Predictions of a model fitted to DFT for possibly hypothetical materials

With ML-DFT-r2SCAN, we obtain for La12Zn3In [P4/mmm] an E_f of -0.2 eV/atom.

Calculations on TiNbFe4Ni2 [P-6m2] with ML-DFT-r2SCAN yield an E_f of -0.1 eV/atom.